Compound & Symmetry & Case & Method & Ionization potential [eV] \\
\hline
Na$_{3}$WN$_{3}$ & No. 9 & (010) surface plane & ML-r²SCAN & 2.63 \\
AlSe & No. 12 & (001) surface plane & ML-r²SCAN & 5.73 \\
NaCuS2 & Cccm & (011) surface & ML-r2SCAN+rVV10 & 5.19 \\
SnBi$_{6}$O$_{12}$ & No. 2 & (010) surface plane & ML-r²SCAN & 4.88 \\
Be$_{3}$P$_{2}$ & No. 186 & (11$\bar{2}$0) surface plane & ML-r²SCAN & 5.14 \\
Na$_{2}$Li$_{3}$Fe$_{5}$O$_{10}$ & No. 11 & (100) surface plane & ML-r2SCAN+U+rVV10 & 4.48 \\
K$_{3}$CuP$_{2}$S$_{7}$ & No. 14 & (011) surface plane & ML-r²SCAN & 4.57 \\
KC$_{3}$O$_{4}$N$_{3}$ & No. 11 & (10$\bar{1}$) surface plane & ML-r²SCAN & 5.81 \\
HgGeN2 & Pna21 & (110) surface & ML-r2SCAN+rVV10 & 5.49 \\
BaAs$_{2}$O$_{6}$ & No. 162 & (10$\bar{1}$2) surface plane & ML-r²SCAN & 6.86 \\
double perovskite WMnCa2O6 & - & (010) slab & ML-r²SCAN & 5.04 \\
LaAuO$_{3}$ & No. 57 & (100) surface plane & ML-r²SCAN & 5.09 \\